Estimated by a model fitted to DFT

NbAs(001) grown on Mg2SiO4(100); ML-r2SCAN+rVV10 (remark: this method failed a lab check: work of separation); work of separation 1.37 J/m²
B-terminated YB2(0001) (aluminium diboride structure) with a Sr(111) overlayer; ML-r2SCAN+rVV10 (remark: this method has passed no lab check, and failed one on pairs that react); work of separation 3.23 J/m²
P63/mcm Ti5Si3(10-10) on P6/mmm YB2(10-11); ML-r2SCAN+rVV10; work of separation 3.26 J/m²
TiSi(210) grown on polar orthorhombic ZrO2(100); ML-r2SCAN+rVV10 (remark: this method failed a lab check: work of separation); work of separation 1.91 J/m²
Si(111) grown on ZnTiO3(0001); ML-r2SCAN+rVV10; work of separation 1.42 J/m²
Be(10-10) grown on YB4(001); ML-r2SCAN+rVV10; work of separation 2.93 J/m²
P-1 Te3SeO8(001) on P42/nmc HfO2(101); ML-r2SCAN+rVV10; work of separation 0.71 J/m²
NbGe2(10-10) grown on NiSi2(111); ML-r2SCAN+rVV10; work of separation 2.38 J/m²